Task: estimate the ML-r²SCAN with HSE06 band edges result for the AuSn/AlN(0001) interface (remark: this method failed a lab check).
Answer: Schottky barrier height for electrons 2.34 eV

Task: estimate the ML-r²SCAN with HSE06 band edges result for the Rh₂Si/GaN(0001) interface (remark: this method failed a lab check).
Answer: Schottky barrier height for electrons 1.22 eV

Task: estimate the ML-r²SCAN with HSE06 band edges result for Ta on 4H-SiC(000-1) (remark: this method failed a lab check).
Answer: Schottky barrier height for electrons 0.80 eV

Q: What does ML-r²SCAN with HSE06 band edges give for the TaIr/O-terminated diamond(001) interface (remark: this method failed a lab check)?
A: The Schottky barrier height for electrons is 3.27 eV.

Q: What does ML-r²SCAN with HSE06 band edges give for the TiRh₃/β-Ga₂O₃(001) interface (remark: this method failed a lab check)?
A: The Schottky barrier height for electrons is 0.28 eV.

Task: estimate the ML-r²SCAN with HSE06 band edges result for the VCoSi/H-terminated diamond(110) interface (remark: this method failed a lab check).
Answer: Schottky barrier height for electrons 4.91 eV

Task: estimate the ML-r²SCAN with HSE06 band edges result for PdH on Si(001), with segregated Ga (remark: this method failed a lab check).
Answer: Schottky barrier height for electrons 0.61 eV

Task: estimate the ML-r²SCAN with HSE06 band edges result for MgAu on 4H-SiC(0001) (remark: this method failed a lab check).
Answer: Schottky barrier height for electrons 1.45 eV